Machine-learning estimates for real and hypothetical materials.

With ML-r2SCAN shifted to the HSE06 gap, we obtain for YAg5S4 [Immm] a long-wavelength refractive-index anisotropy of 0.11.

Calculations on trigonal Rb3AcBi2O6 [P-3m1, no. 164] with ML-r2SCAN shifted to the HSE06 gap yield a long-wavelength refractive-index anisotropy of 0.06.

Calculations on orthorhombic UAs2O8 [Pnma, no. 62] with ML-r2SCAN shifted to the HSE06 gap yield a long-wavelength refractive-index anisotropy of 0.05.

With ML-r2SCAN+rVV10 shifted to the HSE06 gap, we obtain for monoclinic Sr4SbI5 [C2/m, no. 12] a long-wavelength refractive-index anisotropy of 0.04.

With ML-r2SCAN shifted to the HSE06 gap, we obtain for tetragonal BaCu3SbO5 [P4/nmm, no. 129] a long-wavelength refractive-index anisotropy of 0.12.

With ML-r2SCAN shifted to the HSE06 gap, we obtain for LiCo(NpO4)F [P-1] a long-wavelength refractive-index anisotropy of 0.20.

Calculations on orthorhombic zirconium nitride iodide [Pmmn, no. 59] with ML-r2SCAN+rVV10 shifted to the HSE06 gap yield a long-wavelength refractive-index anisotropy of 0.27.

With ML-r2SCAN+rVV10 shifted to the HSE06 gap, we obtain for tetragonal K2CdCl2F2 [I4/mmm, no. 139] a long-wavelength refractive-index anisotropy of 0.06.

Calculations on rhombohedral ordered FrRb0.25K0.75I2 [R-3m, no. 166] with ML-r2SCAN+rVV10 shifted to the HSE06 gap yield a long-wavelength refractive-index anisotropy of 0.003.

With ML-r2SCAN+rVV10 shifted to the HSE06 gap, we obtain for SnCSNF [Pnma] a long-wavelength refractive-index anisotropy of 0.4.

Calculations on monoclinic CaCd2Cl6 [C2/m, no. 12] with ML-r2SCAN+rVV10 shifted to the HSE06 gap yield a long-wavelength refractive-index anisotropy of 0.03.

Calculations on rhombohedral Na3Ag3ZnF8 [R-3m, no. 166] with ML-r2SCAN shifted to the HSE06 gap yield a long-wavelength refractive-index anisotropy of 0.008.

With ML-r2SCAN shifted to the HSE06 gap, we obtain for monoclinic K2Mo5O16 [C2/c, no. 15] a long-wavelength refractive-index anisotropy of 0.09.

With ML-r2SCAN+U shifted to the HSE06 gap, we obtain for orthorhombic Pb3MgAl4O10 [Pca21, no. 29] a long-wavelength refractive-index anisotropy of 0.021.

With ML-r2SCAN+rVV10 shifted to the HSE06 gap, we obtain for orthorhombic BaGd2Te4 [Pnma, no. 62] a long-wavelength refractive-index anisotropy of 0.07.

Calculations on tetragonal Ba2Te3 [I41md, no. 109] with ML-r2SCAN shifted to the HSE06 gap yield a long-wavelength refractive-index anisotropy of 0.8.

Calculations on triclinic Ga2Ag2Te2O9 [P-1, no. 2] with ML-r2SCAN shifted to the HSE06 gap yield a long-wavelength refractive-index anisotropy of 0.12.

With ML-r2SCAN+rVV10 shifted to the HSE06 gap, we obtain for monoclinic C3H6ClNO [P21/c, no. 14] a long-wavelength refractive-index anisotropy of 0.12.

Calculations on monoclinic Cd(BF4)F [C2/c, no. 15] with ML-r2SCAN shifted to the HSE06 gap yield a long-wavelength refractive-index anisotropy of 0.023.

With ML-r2SCAN shifted to the HSE06 gap, we obtain for monoclinic TiFe15P64 [C2, no. 5] a long-wavelength refractive-index anisotropy of 0.05.

Calculations on CuCrTaO6 [P42nm] with ML-r2SCAN+U shifted to the HSE06 gap yield a long-wavelength refractive-index anisotropy of 0.09.

With ML-r2SCAN+rVV10 shifted to the HSE06 gap, we obtain for triclinic Pd2PbAlF9 [P-1, no. 2] a long-wavelength refractive-index anisotropy of 0.14.

Calculations on orthorhombic GeIrTe [Pbca, no. 61] with ML-r2SCAN shifted to the HSE06 gap yield a long-wavelength refractive-index anisotropy of 0.20.

With ML-r2SCAN+rVV10 shifted to the HSE06 gap, we obtain for monoclinic Cs6OS2 [P21/c, no. 14] a long-wavelength refractive-index anisotropy of 0.023.